# Properties predicted by machine learning for real and hypothetical materials

Q: What does ML-DFT-r2SCAN give for Nb₅RhIr₄ in P4/mmm?
A: The density is 14.1 g/cm³.

Task: estimate the ML-r²SCAN+rVV10 shifted to the HSE06 gap result for C5H5CuBrF4S in C2/c.
Answer: birefringence at long wavelengths 0.181

Task: estimate the ML-DFT-r2SCAN result for La₄Se₂O in I4/mmm.
Answer: reflectance (633 nm) 51.5 %

Q: What does ML-r²SCAN+rVV10 give for the Zn(0001)/rutile-type MgF₂(100) interface (remark: this method failed a lab check)?
A: The contact angle is 125 degrees.

Task: estimate the ML-r²SCAN with HSE06 band edges result for a F-on-O substitution (F(O)) in ZnDyAlO₄ in Cmcm (remark: further charges may be stable; 4f levels left out).
Answer: transition level below conduction band (+1/0) 0.09 eV

Q: What does ML-DFT-r2SCAN give for LaOGa₃ in Pm3̄m?
A: The wavelength (dip in reflectance) is 578 nm.

Task: estimate the ML-DFT-r2SCAN result for TmTa₅Pt₈Rh₂ in P6̄2m.
Answer: highest plasma frequency 3.10 eV

Q: What does ML-r²SCAN+rVV10 give for CsSnGeCl₅ in I4/mcm?
A: The hole mass (in the ab plane) is 0.33 m_e.

Task: estimate the ML-r²SCAN+rVV10 shifted to the HSE06 gap result for Sb₂H₆OCuSe in P2₁/c.
Answer: efficiency of an ideal solar cell 0.5 μm thick by direct absorption 11.6 %

Q: What does ML-r²SCAN shifted to the HSE06 gap+SOC give for LiSnSbTe₃ in P3m1?
A: The efficiency of an ideal solar cell 0.5 μm thick by direct absorption is 14.0 %.

Task: estimate the ML-DFT-r2SCAN result for Sr₂Ag₄InAl₃ in P4̄m2.
Answer: resistivity times mean free path along worst axis 25.7 ×10⁻¹⁶ Ω m²

Task: estimate the ML-DFT-r2SCAN result for LaBe13 in Fm-3c.
Answer: absorption of a small sphere in water (700 to 1350 nm) 7.35 μm²/μm³